These calculated values have been blurred a little, so none is exact

Formula, Symmetry, System, Method, Remark, Result
HfZrO4, Pc, "Ga on the Hf site next to La replacing a Zr atom, an ordered alloy", approximate HSE06, some electrons of Ga_Hf–La_Zr(-4) may be the host's own; the host may rearrange around Ga_Hf–La_Zr(-4); some electrons of Ga_Hf(-3) may be the host's own; the host may rearrange around Ga_Hf(-3), binding energy when E_F lies at the conduction band's bottom -0.67 eV
zinc-blende GaAs, -, Te on As's site next to a vacancy of Ga, approximate HSE06, v_Ga can rearrange into a lower defect, stabilization energy of the pair in Te_As(+1) + v_Ga(-3) → Te_As–v_Ga(-2) 1.21 eV